compound; symmetry; case; functional; remark; result
orthorhombic Y₂Ru₂Ir₃B₄; Fmmm, #69; -; ML-r2SCAN; -; estimated VBM–CBM gap 0.00 eV
Sr3Ca3Lu2Ga2N8; C2/c; N vacancy; ML-DD-RSH-CAM; further charges may be stable; E(0/−1) - E_VBM 2.98 eV
trigonal PbScInCl₆; P312, #149; -; ML-HSE06; -; estimated VBM–CBM gap 3.85 eV
tetragonal Rb₂Sn₄TeI₈; I4/m, #87; -; ML-HSEsol; -; static dielectric constant 21.4
NaAlF₄(010) deposited on CsBr(110); -; -; ML-r2SCAN+rVV10; this method failed a lab check; work per unit area to separate the interface into two free surfaces 0.31 J m⁻²
orthorhombic SrCuO₂ (010) surface; -; from the bulk band edges; ML-HSE06; -; ionization potential 3.98 eV
Ge3As2Te6; R-3m; -; ML-r2SCAN+D4; -; bulk modulus 39.4 GPa
ZrCu2V2; P3m1; (0001) surface; ML-RPBE; -; DFT-RPBE CO adsorption energy -1.82 eV
amorphous Nb69Mg20Sn11 oxide; -; -; ML-r2SCAN+rVV10; a learned potential made the glass; formation energy per atom -2.78 eV atom⁻¹
CaO(100) deposited on CaMg₂As₂(0001); -; -; ML-r2SCAN+rVV10; this method failed a lab check; work per unit area to separate the interface into two free surfaces 0.84 J m⁻²
orthorhombic BaZnPtTe₃; Pnma, #62; pair of Ba_Te and Te_Ba antisite defects, charge: 0; ML-r2SCAN; -; total energy change on exchanging the positions of two nearby atoms 3.44 eV
germanium-silicon-selenium glass (10 at.% Ge, 36 at.% Si and 54 at.% Se); -; -; ML-r2SCAN+D3; a learned potential made the glass; estimated bandgap without tail states 1.93 eV
monolayer arsenene on Y(10-10); -; -; ML-r2SCAN+rVV10 with HSE06 band edges; this method failed a lab check; Ec − EF at the interface 1.28 eV
LaRu4B4; P2/c; -; ML-r2SCAN; -; estimated VBM–CBM gap 0.00 eV
Y₀.₅Bi₀.₅ScO₃/LaScO₃ interface, (001) orientation, at the in-plane lattice constant of SrTiO₃; -; -; an ML model of a dielectric-dependent hybrid + SOC; this method failed a lab check; Ec(LaScO₃) - Ec(Y₀.₅Bi₀.₅ScO₃) 1.05 eV
NbB2 on Ga2AsP(001); -; -; ML-r2SCAN; -; interface energy per unit area 1.26 J m⁻²
orthorhombic Sr₂In₂O₅; Ima2, #46; O-site Cl (Cl_O), defect formation energy minimized over growth conditions; ML-r2SCAN with HSE06 band edges; further charges may be stable; defect formation energy with EF halfway between the VBM and CBM 0.89 eV
BaAg₅(11-21) deposited on InTe(111); -; -; ML-r2SCAN+rVV10; this method failed a lab check; work per unit area to separate the interface into two free surfaces 1.31 J m⁻²
germanium-arsenic-selenium-sulfur glass (20 at.% Ge, 34 at.% As, 42 at.% Se and 4 at.% S); -; -; an ML model of a learned potential; -; density 4.22 g/cm3
orthorhombic La₆MgGe₂ (110) surface; Immm, #71; -; ML-r2SCAN; -; E_vac − EF 2.93 eV
cubic Ni₆AlSi; Fm-3m, #225; -; ML-r2SCAN+rVV10; -; formation energy -0.41 eV atom⁻¹
monoclinic C₃H₁₀NO₃P; P2₁, #4; -; ML-r2SCAN+rVV10; -; estimated VBM–CBM gap 6.24 eV
AgAuIn2O4; P-6m2; neutral O vacancy, O-rich; ML-r2SCAN; -; E_form 3.15 eV
orthorhombic KBaTa₅P₂O₁₉; Pma2, #28; -; ML-HSE06; -; estimated VBM–CBM gap 4.31 eV